Compound	Space group	Theory	Vibrational Helmholtz free energy at 298 K [meV atom⁻¹]
F4Na2Pd	I4/mmm, no. 139	ML-DFT (r2SCAN)	4
B3Y4	I41/a, no. 88	ML-DFT (r2SCAN)	12
FeB	Pnma	ML-DFT (r2SCAN)	58
CaMgO4Pb	P4122, no. 91	ML-DFT (r2SCAN)	33
AsBe2P3Si2	Cm, no. 8	ML-DFT (r2SCAN)	44
BaP2PbSe8	P-3, no. 147	ML-r2SCAN+rVV10	-47
SnSiSe3	Cc	ML-DFT (r2SCAN)	-37
B2SSe2	C2/m, no. 12	ML-r2SCAN+rVV10	34
La4Na4O9Rb2	C2/m, no. 12	ML-DFT (r2SCAN)	-2
NaLiAgBr2Cl	P1	ML-DFT (r2SCAN)	-50
Fe2HfMnPd4	Cmcm, no. 63	ML-DFT (r2SCAN)	-30
AgZnFeS3	Cm	ML-DFT (r2SCAN)	-18